# Machine-learning estimates for known or invented materials (not simulated directly)

Formula & Space group & Functional & Result \\
\hline
cubic V6CrMg & Pm-3m & ML-r2SCAN & spin polarization of the current -3 % \\
CsAl9Sn2O16 & R-3m & ML-r2SCAN & cohesive energy (E_coh) 6.00 eV/atom \\
hexagonal ZrNi6Sb4 & P-6m2 & ML-r2SCAN & wavelength of the dip in reflectivity 479 nm \\
orthorhombic Hf5Co25Ni18Rh12 & Amm2 & ML-r2SCAN & unscreened Drude plasma energy 3.55 eV \\